Estimates, from a fitted model

Columns: ML-estimated band gap [eV]; ML-estimated Debye characteristic temperature [K]; ML-estimated formation enthalpy [eV/atom]; ML-estimated room-temperature thermal conductivity [W/mK]; ML-estimated bulk modulus [GPa]
InSiSe3 | 1.78 200 -0.59 1.32 36.7
In2Te2.96Se0.04 | 1.04 160 -0.45 0.81 24.2
Li2Ba0.6Sn0.4GeS4 | 2.77 290 -1.2 1.08 39.8
Al0.59Ga0.41N | 4.73 770 -1.3 35.0 204
GaAsSe4 | 1.87 180 -0.34 1.63 21.8
SrCeAs2S8 | 2.11 240 -1.0 1.06 34.0
BrCs0.2F2O2Rb0.8 | 4.85 180 -1.2 0.62 15.1
TbAgSe2 | 1.69 210 -1.4 0.89 56
BeS0.6O0.4 | 5.14 800 -1.9 29.4 131
Cs2LiAlP2 | 2.06 230 -0.78 1.26 25.2
Sc2La8Se15 | 1.20 240 -2.2 0.94 68
NbCu3Te0.1S3.9 | 2.50 290 -0.71 3.62 43.0
Bi0.4Nd0.6TeBr | 0.93 160 -1.3 0.57 30.5
InNaTe3O8 | 4.01 270 -1.4 1.31 40.2
Cs2AgBiCl5.4F0.6 | 2.83 160 -1.6 0.374 27.7
Si0.04Ge0.96O2 | 4.94 430 -2.0 13.9 69
O27P3Y13 | 5.78 510 -3.7 2.63 158
CdY4Se7 | 1.97 230 -1.9 1.74 63
MgKN | 1.84 440 -0.45 5.5 55
Ag2PI3O11 | 3.23 210 -0.69 0.61 36.8
Mg2BrN | 3.70 450 -1.3 4.70 78
RbV3Se1.96S0.04O12 (P63, hexagonal) | 2.40 330 -1.9 1.53 44.5
PrFe0.4Co0.6O3 | 1.16 440 -2.7 3.57 161
Ir4.8Cr1.2Al32S21 | 1.54 380 -0.9 3.09 90
Ba0.04Sr1.96HoTaCe0.018O6.04 | 4.59 430 -3.5 2.45 147
Li4.1952Cu0.1748Ga0.89Sn0.24Se4 | 2.42 270 -1.2 1.68 33.8
Ni3BiTe2O8Br | 2.66 280 -1.2 1.70 61
Ba7H12Cl2 | 3.56 250 -1.0 1.94 30.6
InMg2AgSe4 | 2.09 210 -0.9 1.38 48.4
Sr2Hf6ZnN10 | 2.24 430 -1.7 3.36 175
BaClF0.1I0.9 | 5.89 180 -2.7 0.82 30.2
ordered YbTe2.5S6.5 | 1.16 180 -0.48 1.22 22.3